The (1 1 6) facet of La12Ge2As4Pd3 in No. 119 was studied in ML-r2SCAN, where its γ_surf equals 0.91 J/m².
Within ML-r²SCAN with HSE06's shift, amorphous Ge71Ta29 oxide (remark: a learned potential made the glass; this method failed a lab check) is found to have an estimated Tauc band gap of 5.05 eV.
Sc2PdB3C3Bi in No. 146 was studied in ML-HSE06, where its estimated VBM–CBM gap equals 0.00 eV.
A dilute La solute in Zr (zirconium) in No. 194 was studied in ML-r2SCAN, where its heat of solution with respect to the pure elemental solute equals 0.73 eV.
the Al0.3125In0.6875P/Cd0.5625Mg0.4375S0.9375Te0.0625 heterojunction on InP(001) was studied in ML-HSE06+SOC (remark: this method failed a lab check), where its electron barrier from In0.6875Al0.3125P into Cd0.5625Mg0.4375S0.9375Te0.0625 equals -0.25 eV.
AuAg3Ba3 in No. 12 was studied in ML-r2SCAN, where its formation energy equals -0.40 eV per atom.
Na4MgSnSe5 in P42/mnm was studied in ML-r²SCAN+rVV10, where its shear modulus equals 12.8 GPa.
Within ML-r²SCAN+rVV10 with HSE06 band edges, the Re(0001)/SiO2(001) (α-cristobalite structure) interface is found to have an n-type SBH of 3.37 eV.
the HfSiS/ML Bi2Te3 contact was studied in ML-r²SCAN+rVV10, where its work per unit area to rigidly separate the interface equals 0.30 J/m².
Within ML-r2SCAN, amorphous SiO2/HfO2 with an oxide layer of 75% Ga and 25% Tl (remark: a learned potential made the glass; this method failed a lab check; the HfO2 is largely crystalline) is found to have a change in threshold voltage of -0.350 V.
Within ML-r²SCAN and r²SCAN+rVV10, Pd2S3 in No. 63 is found to have a total (electronic + ionic) dielectric constant of 10.2.
Within ML-r²SCAN+rVV10, a-Ta0.7Hf0.22La0.08O2.31 (remark: a learned potential made the glass) is found to have an E-modulus of 99 GPa.